Task: estimate the ML-HSE06+SOC result for the AlP/AlP₀.₁₈₇₅As₀.₈₁₂₅ interface, coherently strained to (110)-oriented InP (remark: this method failed a lab check).
Answer: electron barrier from the first layer into the second 0.31 eV

Task: estimate the ML-DFT-r2SCAN result for Ba₅Pd₂Zn₅ (space group C2/m).
Answer: bulk modulus 25.8 GPa

Q: What does ML-r2SCAN+U give for Co₃Sn₂B₂F₂₀ (space group R3̄) (T = 300 K)?
A: The isotopically pure lattice thermal conductivity is 1.72 W/(m K).

Task: estimate the ML-DFT-HSE06 result for Al on Mg's site in MgP2O6 (space group C2/c) (remark: further charges may be stable).
Answer: transition level above valence band (+1/0) 6.60 eV

Q: What does ML-DFT-HSE06 give for an O vacancy in C₈H₈O₂ (space group P2₁/c) (remark: further charges may be stable)?
A: The transition level above valence band (+1/0) is 0.86 eV.

Q: What does ML-DFT-r2SCAN give for CoPd₅Se (space group Pm3̄m)?
A: The bulk modulus is 156 GPa.

Q: What does ML-r2SCAN+rVV10 give for Ba2ZnBiSb (space group Cmc21)?
A: The hole mass is 0.313 m_e.

Task: estimate the ML-DFT-HSE06 result for YClF₂ (space group Cmcm).
Answer: estimated band gap 6.57 eV

Task: estimate the ML-r2SCAN with HSE06's shift result for a-Ga–Ge–P–S (50 at.% Ga, 18 at.% Ge, 8 at.% P and 24 at.% S) (remark: a learned potential made the glass; this method failed a lab check).
Answer: estimated Tauc gap 1.06 eV

Task: estimate the ML model of a learned potential result for a-Si-La-O-N (cation ratio Si:La = 92:8, N/(N+O) = 0.2).
Answer: density 2.78 g/cm³

Q: What does ML-DFT-r2SCAN give for YAg₃Pt₂ (space group P2₁/m)?
A: The plasma frequency is 4.25 eV.

Q: What does ML-DFT-r2SCAN give for YIn on Si(111), with segregated Pt?
A: The interface energy is -0.54 J/m².

Q: What does ML-r2SCAN+rVV10 give for Ba2AsAt (space group R-3m)?
A: The energy of formation is -1.66 eV/atom.

Task: estimate the ML-r2SCAN+rVV10 result for a-SiNaNbOx (Si:Na:Nb = 55:35:10) (remark: a learned potential made the glass).
Answer: Young's modulus 51.6 GPa

Task: estimate the ML-DFT-r2SCAN result for Nb₆Al₁₅Co₅Mo₄ (space group Pm).
Answer: bulk modulus 166 GPa

Q: What does ML-r2SCAN+rVV10 give for AlSiSe₃ (2L) (remark: this method failed a lab check)?
A: The work of separation is 0.246 J/m².

Task: estimate the ML-DFT-r2SCAN result for V₇Al₂ (space group P3̄1m).
Answer: plasma frequency 2.17 eV

Task: estimate the ML-HSE06+SOC result for the Al₀.₆₈₇₅In₀.₃₁₂₅N/In₀.₁₈₇₅Al₀.₁₂₅Ga₀.₆₈₇₅N interface, coherently strained to (0001)-oriented In₀.₁₂₅Ga₀.₈₇₅N (remark: this method failed a lab check).
Answer: hole barrier from the first layer into the second -0.13 eV

Task: estimate the ML-r2SCAN+rVV10 with HSE06 band edges result for MoSe₂(0001)/orthorhombic CsPbBr₃(010).
Answer: valence offset (film less substrate) 0.18 eV

Task: estimate the ML-DFT-r2SCAN result for Ca₄Cu₃Ga (space group Pm).
Answer: shear modulus 17.0 GPa

Task: estimate the ML-DFT-r2SCAN result for ScRh₃B (space group P6₃/mmc).
Answer: estimated band gap 0.00 eV

Task: estimate the ML-DFT-r2SCAN result for ScBO₃ (space group R3̄c).
Answer: mean electron mass 1.56 m_e

Q: What does ML-DFT-HSE06 give for F incorporated on the O sublattice in Na₂Li₃FeO₄ (space group Pnnm) (remark: further charges may be stable)?
A: The transition level above valence band (+1/0) is 3.27 eV.

Task: estimate the ML-HSEsol result for Mg₃Zn₂Cd₃Se₈ (space group C222₁).
Answer: energy of formation -1.00 eV/atom

Task: estimate the ML-DFT-r2SCAN result for Ba₃ScMn₂O₉ (space group P3̄m1).
Answer: energy of formation -2.74 eV/atom

Q: What does ML-r2SCAN+rVV10 with HSE06 band edges give for SnTe(111)/Bi₂Se₃(0001)?
A: The valence offset (film less substrate) is 1.38 eV.

Task: estimate the ML-r2SCAN+rVV10 result for a-AlHfSiOx (Al:Hf:Si = 54:25:21) (remark: a learned potential made the glass).
Answer: density 4.81 g/cm³

Task: estimate the ML-r2SCAN with hybrid band edges result for amorphous Ti1O1.45N0.36 on InAs (remark: a learned potential made the glass; this method failed a lab check).
Answer: electron barrier 1.62 eV

Task: estimate the ML-DFT-r2SCAN result for Sc₃AuSi₂ (space group Pnma).
Answer: plasma frequency 1.82 eV

Task: estimate the ML-r2SCAN+rVV10 with HSE06 band edges result for monolayer MoSSe (Se side down) supported on HfTe₂ (remark: this method failed a lab check).
Answer: electron barrier 1.21 eV

Q: What does ML-HSE06+SOC give for the In₀.₀₆₂₅Al₀.₁₂₅Ga₀.₈₁₂₅As/Hg₀.₁₈₇₅Cd₀.₅Mg₀.₃₁₂₅S interface, coherently strained to (001)-oriented GaAs (remark: this method failed a lab check)?
A: The electron barrier from the first layer into the second is -0.54 eV.

Q: What does ML-DFT-r2SCAN give for Sc₃Pt deposited on a-HfSiO₄ (remark: a learned potential made the glass; this method failed a lab check)?
A: The effective work function is 3.73 eV.